Surrogate-model predictions

Formula	Method	Remark	Work of separation [J/m²]
TaN (10-10) (P-6m2) on top of orthorhombic Sr₃P₄ (110)	estimated r2SCAN+rVV10	this method failed a lab check: work of separation	1